At the ML-HSE level, amorphous Sb26As10Si11Te53 (remark: a learned potential made the glass) shows an estimated bandgap energy with band tails omitted of 1.39 eV.
According to ML-r2SCAN with HSE06 band edges, a film of YPt$_{3}$ on GaN (0001) (remark: this method failed a lab check) has an n-type Schottky barrier of 1.39 eV.
According to ML-r²SCAN, a neutral O vacancy in Bi5VSiWO15 (C2) (O-rich) has a defect formation enthalpy ΔH$_{f}$ of 3.68 eV.
At the ML-r2SCAN+rVV10 level, Cu$_{4}$Ir$_{9}$La$_{18}$Zn$_{8}$ (P2/m, No. 10) shows a bulk modulus B$_{0}$ of 64 GPa.